Properties predicted by machine learning.

Calculations on Cu₃AgPtSeO₅ in P2₁/m, no. 11 with ML-r2SCAN+rVV10 yield an average phonon frequency ⟨ω⟩ of 301 cm^-1.